Values estimated by a neural network for possibly hypothetical materials

When Pd and Sb on each other's sites in MgPdSb [P-62m] (charge: 0) is calculated with ML-r²SCAN, the energy required to interchange two atoms on nearby lattice sites is 1.51 eV. We ran ML-r²SCAN+rVV10 on the Ho_Li–Li_Ho double antisite in tetragonal HoLiTeS [#141] (charge: 0) and found that its energy required to interchange two atoms on nearby lattice sites is 1.26 eV. When Sb and Tb on each other's sites in Tb5Sb3S [P63/mcm] (charge: 0) is calculated with ML-r²SCAN, the energy required to interchange two atoms on nearby lattice sites is 4.93 eV. When the Pd_Hg–Hg_Pd double antisite in orthorhombic Hg₅Pd₃Te [#62] (charge: 0) is calculated with ML-r²SCAN, the energy required to interchange two atoms on nearby lattice sites is 0.96 eV. We ran ML-r²SCAN+rVV10 on the Mn_Rb–Rb_Mn double antisite in orthorhombic MnRb₂Se₂ [#72] (charge: 0) and found that its energy required to interchange two atoms on nearby lattice sites is 2.90 eV. When the Th_Cu–Cu_Th double antisite in monoclinic ThCu₂SrS₄ [#12] (charge: 0) is calculated with ML-r²SCAN+rVV10, the energy required to interchange two atoms on nearby lattice sites is 3.22 eV. When the Sb_Pt–Pt_Sb double antisite in orthorhombic PtYSb₂ [#71] (charge: 0) is calculated with ML-r²SCAN, the energy required to interchange two atoms on nearby lattice sites is 2.04 eV. We ran ML-r²SCAN+rVV10 on the Cu_S–S_Cu double antisite in monoclinic Cu₃SbS₃ [#14] (charge: 0) and found that its energy required to interchange two atoms on nearby lattice sites is 2.44 eV. We ran ML-r²SCAN on the Al_Co–Co_Al double antisite in hexagonal Al₉Co₂Sr [#191] (charge: 0) and found that its energy required to interchange two atoms on nearby lattice sites is 3.48 eV. When the La_Sb–Sb_La double antisite in monoclinic LaSb₃O₉ [#11] (charge: 0) is calculated with ML-r²SCAN, the energy required to interchange two atoms on nearby lattice sites is 4.19 eV. We ran ML-r²SCAN on the P_Ti–Ti_P double antisite in hexagonal TiP₂ [#191] (charge: 0) and found that its energy required to interchange two atoms on nearby lattice sites is 3.97 eV. We ran ML-r²SCAN on Be and Ge on each other's sites in Nd2BeGe2 [P4/mbm] (charge: 0) and found that its energy required to interchange two atoms on nearby lattice sites is 1.28 eV. When the Ni_Ta–Ta_Ni double antisite in triclinic NiNb₂Ta₂CaO₁₂ [#1] (charge: 0) is calculated with ML-r²SCAN, the energy required to interchange two atoms on nearby lattice sites is 1.18 eV. We ran ML-r²SCAN+rVV10 on the Ca_Hg–Hg_Ca double antisite in orthorhombic Hg₇Ca₇BaCs₂Te₁₆ [#29] (charge: 0) and found that its energy required to interchange two atoms on nearby lattice sites is 0.76 eV. We ran ML-r²SCAN on the Pt_Pd–Pd_Pt double antisite in orthorhombic Pt₅Pd₃ [#72] (charge: 0) and found that its energy required to interchange two atoms on nearby lattice sites is 0.05 eV. When the Sn_Pd–Pd_Sn double antisite in hexagonal Sn₃PdMn₆ [#189] (charge: 0) is calculated with ML-r²SCAN, the energy required to interchange two atoms on nearby lattice sites is 0.80 eV. When In and Ta on each other's sites in InTaO4 [P61] (charge: 0) is calculated with ML-r²SCAN, the energy required to interchange two atoms on nearby lattice sites is 1.64 eV. When the C_Zr–Zr_C double antisite in orthorhombic ordered Hf₀.₅Zr₁.₅C [#31] (charge: 0) is calculated with ML-r²SCAN, the energy required to interchange two atoms on nearby lattice sites is 10.36 eV. When the Ni_Cu–Cu_Ni double antisite in orthorhombic Cu₃Ni [#62] (charge: 0) is calculated with ML-r²SCAN, the energy required to interchange two atoms on nearby lattice sites is 0.06 eV. When the Sb_Ba–Ba_Sb double antisite in orthorhombic YBa₄SbO₈ [#65] (charge: 0) is calculated with ML-r²SCAN, the energy required to interchange two atoms on nearby lattice sites is 4.62 eV. We ran ML-r²SCAN on the La_Ag–Ag_La double antisite in cubic ZnAgLa₂ [#225] (charge: 0) and found that its energy required to interchange two atoms on nearby lattice sites is 1.54 eV. We ran ML-r²SCAN on Ca and Au on each other's sites in CaAu2 [Imma] (charge: 0) and found that its energy required to interchange two atoms on nearby lattice sites is 2.13 eV. When the Ag_As–As_Ag double antisite in triclinic As₂Ag₂O₅ [#2] (charge: 0) is calculated with ML-r²SCAN, the energy required to interchange two atoms on nearby lattice sites is 2.43 eV. When the Co_Si–Si_Co double antisite in orthorhombic Co₂AgSi [#51] (charge: 0) is calculated with ML-r²SCAN, the energy required to interchange two atoms on nearby lattice sites is 0.69 eV. We ran ML-r²SCAN on the Ta_C–C_Ta double antisite in tetragonal Ta₂ZrC [#139] (charge: 0) and found that its energy required to interchange two atoms on nearby lattice sites is 6.66 eV. When the B_W–W_B double antisite in orthorhombic OsWTaB [#36] (charge: 0) is calculated with ML-r²SCAN, the energy required to interchange two atoms on nearby lattice sites is 5.35 eV. We ran ML-r²SCAN on the Cu_Y–Y_Cu double antisite in tetragonal Cu₄Y [#87] (charge: 0) and found that its energy required to interchange two atoms on nearby lattice sites is 2.04 eV. We ran ML-r²SCAN on the Ga_Pt–Pt_Ga double antisite in monoclinic Ga₉Pt₂ [#14] (charge: 0) and found that its energy required to interchange two atoms on nearby lattice sites is 1.33 eV. When the Mn_Rh–Rh_Mn double antisite in tetragonal Rh₃MnLa₂Si₄ [#115] (charge: 0) is calculated with ML-r²SCAN, the energy required to interchange two atoms on nearby lattice sites is 0.02 eV. When the Se_S–S_Se double antisite in monoclinic Sc₄AsSe₂S [#10] (charge: 0) is calculated with ML-r²SCAN+rVV10, the energy required to interchange two atoms on nearby lattice sites is -0.02 eV. When Zn and Co on each other's sites in ZnCoSi2 [P21/m] (charge: 0) is calculated with ML-r²SCAN, the energy required to interchange two atoms on nearby lattice sites is 1.71 eV. When Sb and Fr on each other's sites in Fr2KSb [Pmn21] (charge: 0) is calculated with ML-r²SCAN, the energy required to interchange two atoms on nearby lattice sites is 2.37 eV.